A fitted model's guesses for possibly hypothetical materials (not simulated directly).

Within ML-DFT-r2SCAN, La4TiZn in P4/mmm, no. 123 is found to have a CIE L* of 84.6.
SrCa3Ti2Ga10Ni5 in Aea2 was studied in ML-DFT-r2SCAN, where its CIE L* equals 78.1.
Within ML-DFT-r2SCAN, Hg3Mo4Pd9Au2 in Ima2, no. 46 is found to have a CIE L* of 82.0.
Within ML-DFT-r2SCAN, CaCoAu in C2/m is found to have a CIE L* of 78.4.
NiCoRhIr in F-43m, no. 216 was studied in ML-DFT-r2SCAN, where its CIE L* equals 87.5.
Within ML-DFT-r2SCAN, Sc4V16Ag6Rh3Au8 in P4/mmm, no. 123 is found to have a CIE L* of 79.7.
Y10Hf2Sc3Ga5N5 in P4/mmm, no. 123 was studied in ML-DFT-r2SCAN, where its CIE L* equals 77.2.
Within ML-DFT-r2SCAN, Fe4CuPS2 in P2/m, no. 10 is found to have a CIE L* of 76.4.
CaPdCuGa in R3m, no. 160 was studied in ML-DFT-r2SCAN, where its CIE L* equals 81.1.
Li10Rh2H7 in Amm2 was studied in ML-DFT-r2SCAN, where its CIE L* equals 62.9.
SrLaPd in Cmcm, no. 63 was studied in ML-r2SCAN+rVV10, where its CIE L* equals 77.6.
YHf6ZrRu4 in Amm2, no. 38 was studied in ML-DFT-r2SCAN, where its CIE L* equals 77.5.
Within ML-DFT-r2SCAN, DyMgRu in I4/mmm, no. 139 is found to have a CIE L* of 77.7.
Within ML-DFT-r2SCAN, Pd4CuSb2 in P4/mmm, no. 123 is found to have a CIE L* of 72.2.
Within ML-r2SCAN+rVV10, La6Si2PTe3 in C2/m, no. 12 is found to have a CIE L* of 60.9.
Sr4NbZnPd4 in Pmn21, no. 31 was studied in ML-DFT-r2SCAN, where its CIE L* equals 75.4.